Estimated by a model fitted to DFT

formula  method  remark  work of separation [J/m²]
K(110) deposited on HfSi(210) (FeB structure)  ML-r²SCAN+rVV10  this method has passed no lab check, and failed one on pairs that react  0.85
GeTe(100) (Fm-3m) with a MgCu2(100) (Fd-3m) overlayer  ML-r²SCAN+rVV10  this method failed a lab check: work of separation  1.57